Surrogate-model predictions

When interstitial N next to interstitial Na in wurtzite AlN is calculated with ML-predicted HSE06, the stabilization energy of the pair in N_i(+1) + Na_i(+1) → N_i–Na_i(+2) is -0.47 eV.
When the nearest-neighbour pair of a single Na atom replacing Zn and C substituting for O in wurtzite ZnO (P63mc) is calculated with estimated HSE06, the binding energy of the complex formed via C_O(+4) + Na_Zn(-1) + h⁺ → C_O–Na_Zn(+4) is 3.57 eV.
We ran ML-estimated HSE06 on In substituting for Al and one H atom in an interstitial position side by side in α-Al2O3 and found that its neutral-state association energy is 0.16 eV.
When the first-neighbour pair formed by the Sc_Ga substitutional defect and a single Cu interstitial in zinc-blende GaAs is calculated with ML-estimated HSE06, the binding energy (positive if they attract) (between neutral defects) is 0.19 eV.